Estimated by a model fitted to DFT

Q: What does surrogate r²SCAN+rVV10 give for Im-3m Nb(111) on Im-3m W(100)?
A: The work of separation per unit area is 5.98 J m-2.